Task: estimate the ML-r2SCAN+rVV10 with HSE06 band edges result for tantalum(110)/lead tungstate (001).
Answer: electron barrier 1.30 eV

Task: estimate the ML-r2SCAN with HSE06 band edges result for scandium arsenide on gallium nitride (000$\bar{1}$) (remark: this method failed a lab check).
Answer: electron barrier 0.48 eV

Q: What does ML-r²SCAN give for RhPd$_{16}$NiZn$_4$ (Immm, No. 71)?
A: The plasma frequency is 3.74 eV.

Q: What does ML-r2SCAN+rVV10 with HSE06 band edges give for a tantalum disulfide contact to single-layer hafnium diselenide (remark: this method failed a lab check)?
A: The electron barrier is 1.14 eV.

Q: What does ML-r2SCAN with HSE06's shift give for In–Ga glass (54 at.% In and 46 at.% Ga) (remark: a learned potential made the glass; this method failed a lab check)?
A: The predicted Tauc gap is 0.84 eV.

Q: What does ML-r2SCAN+U give for KFe3(CrO4)2(OH)6 (R-3m)?
A: The mean electron mass is 8.3 electron masses.

Q: What does ML-r²SCAN give for CuV deposited on amorphous zirconia (remark: a learned potential made the glass; this method failed a lab check)?
A: The effective work function is 4.02 eV.

Q: What does ML-r²SCAN give for amorphous SiO$_2$/HfO$_2$ with a mixed-oxide dipole layer (50% Dy, 50% Pa) (remark: a learned potential made the glass; this method failed a lab check; the HfO2 is largely crystalline)?
A: The threshold shift is -0.183 V.

Q: What does ML-r²SCAN give for a dilute Sr solute in Mo (Im-3m)?
A: The heat of solution from its element is 4.84 eV.

Task: estimate the ML-HSE06 result for interstitial N in Mg4SiN4 (P21/c) (remark: further charges may be stable).
Answer: transition level above valence band (0/-1) 2.02 eV

Q: What does ML-r²SCAN give for amorphous SnZrGaO$_x$ (Sn:Zr:Ga = 65:29:6) (remark: a learned potential made the glass)?
A: The static dielectric constant is 16.2.

Q: What does ML-RPBE give for the (0001) surface of Re3Si8Ge4Os9 (R3)?
A: The adsorption energy of CO by RPBE is -1.91 eV.

Task: estimate the ML-HSE06 result for SrFe2O4 (Cmcm).
Answer: electronic permittivity 5.14

Task: estimate the ML-HSE06 result for FeMgNaF$_6$ (P321, No. 150).
Answer: electronic permittivity 2.06

Q: What does ML-r2SCAN+rVV10 give for the HfAgBaLiS$_4$ (301) surface (I$\bar{4}$, No. 82)?
A: The surface energy is 0.65 J/m².

Task: estimate the ML-r2SCAN+rVV10 result for amorphous InSnWO$_x$ (In:Sn:W = 79:11:10) (remark: a learned potential made the glass).
Answer: density 6.93 g/cm³